Estimated by a model fitted to DFT

HfO2 (Pca21), Li on Hf's site next to Y on Hf's site by ML-estimated DFT-HSE06 => binding energy (positive if they attract) (Li_Hf(+1) + Y_Hf(-1) → Li_Hf–Y_Hf(0)) 1.01 eV
3C-CSi (#216), migration of the Zr_C–Vac_C pair, q=-1 by surrogate DFT-HSE06 => migration barrier 4.54 eV